Surrogate-model predictions

Pm-3m SrTiO3(100) on Pnma CaSnO3(010) was studied in estimated r2SCAN+rVV10, where its W_sep equals 3 J/m².
Within estimated r2SCAN+rVV10, the P6/mmm LaGa2(10-11)/Pm-3m strontium titanate (100) interface (remark: this method failed a lab check: work of separation) is found to have a W_sep of 1.5 J/m².
P-62m TaN(11-20) on Fm-3m CoSi2(110) was studied in estimated r2SCAN+rVV10, where its W_sep equals 2.3 J/m².
Within estimated r2SCAN+rVV10, the I41/amd tin(110)/Pm-3m HoTl(110) interface is found to have a W_sep of 1.7 J/m².